tetragonal AgAuF4(112)/orthorhombic Na3AgO2(110) | ML-r²SCAN+rVV10 (remark: this method failed a lab check) | interface separation energy: 1.45 J m-2
cubic LiCl(100)/tetragonal FePt(101) | ML-r²SCAN+rVV10 (remark: this method failed a lab check) | interface separation energy: 0.63 J m-2
B1 MgO(100)/orthorhombic LaInO3(001) | ML-r²SCAN+rVV10 (remark: this method failed a lab check) | interface separation energy: 1.03 J m-2
trigonal HfS2(0001)/trigonal SiO2(10-10) | ML-r²SCAN+rVV10 (remark: this method failed a lab check) | interface separation energy: 0.63 J m-2
Pm-3m TmMg(111) on Fd-3m LuRh2(111) | ML-r²SCAN+rVV10 (remark: this method failed a lab check) | interface separation energy: 4.16 J m-2
Pm-3m SrMg(110) on Im-3m W(110) | ML-r²SCAN+rVV10 (remark: this method failed a lab check) | interface separation energy: 2.40 J m-2
monoclinic BaTi2O5(001)/cubic LaSn3(111) | ML-r²SCAN+rVV10 (remark: this method failed a lab check) | interface separation energy: 0.82 J m-2
tetragonal MgSiAs2(100)/orthorhombic AlGaN2(010) [wurtzite (10-10)] | ML-r²SCAN+rVV10 (remark: this method failed a lab check) | interface separation energy: 1.74 J m-2